Machine-learning estimates, not calculations

## P-6m2 ZrTe(10-10) on Pnma Ru2Si(100)
surrogate r2SCAN+rVV10 results
work of separation W_sep: 2.54 J/m²

## cubic YIr2(100) deposited on orthorhombic Ge2ON2(110)
surrogate r2SCAN+rVV10 results
remark: this method failed a lab check: work of separation
work of separation W_sep: 3.75 J/m²